# Properties predicted by machine learning for materials that may not exist (not simulated directly)

Calculations on monoclinic Na2Y2NpMo2S12 in C2/m with ML-HSE06 yield a predicted band gap of 1.81 eV. Calculations on a dilute Pt solute in Cu in Fm-3m with ML-r2SCAN yield a heat of solution from its element of -0.59 eV.